Values estimated by a neural network for known or invented materials (not first-principles results).

Crystal & Symmetry & Theory & Static εr \\
\hline
AlGa3Mg2O8 & C2/m, monoclinic & ML-r2SCAN & 9.4 \\
Ir2S3Sn & Cmc21, orthorhombic & ML-r2SCAN and r2SCAN+rVV10 & 21.2 \\
MnO6PtRa2 & Pbcm, orthorhombic & ML-r2SCAN+U and HSE06 & 15.8 \\
CrLiNiO8P2 & Cm, monoclinic & ML-r2SCAN+U and HSE06 & 7.4 \\